Estimates, from a fitted model

# ML-estimated elastic constant C44 [GPa]; ML-estimated energy of formation [eV/atom]; ML-estimated Youngs modulus [GPa]
O7Ti2Bi0.8B1.2 is 50, -2.7, 141
BrAuO is 12, -0.10, 37.9
YSbO4 is 69, -2.7, 176
Pb0.27Fe0.73O is 41, -1.4, 105
Sn0.8Cd0.2O2 is 72, -1.8, 202
Ca3DyAsBr6 is 14, -2.1, 37.9
GeIr3 is 100, -0.18, 279
Ba7F12Br2 is 25, -4.0, 61
Ir3Sc is 170, -0.62, 316
Fe2.25Ti0.75O4 is 49, -2.1, 141
Cs2PdBr2.17Cl1.83 is 5.0, -1.5, 14.0
Al0.89Te0.2B1.8 is 63, -0.19, 240
Cu3La is 22, -0.15, 68
Hf0.94Nb0.06C0.97 is 180, -1.1, 445
Zn0.69Sn0.31 is 28, 0.00, 70
Mg0.99Cu0.01H2O2 is 21, -1.9, 88